crystal & space group & functional & remark & result \\
\hline
InTa3N6 & P-31m & ML-DFT (r2SCAN) & - & mean electron mass 0.58 m_e \\
a-GeAsTeSe (atomic ratio Ge:As:Te:Se = 12:25:23:40) & - & ML-r2SCAN+rVV10 & a learned potential made the glass & formation energy -0.03 eV/atom \\
TiBi3TeO7 & P3, #143 & ML-HSE06 with spin-orbit coupling where it matters, averaged at 300 K, over all directions & - & mean hole mass in HSE06 1.41 mₑ \\
(0001)-oriented Pt3In2 surface & R-3m, #166 & ML-DFT (r2SCAN) & - & surface energy 0.92 J/m2 \\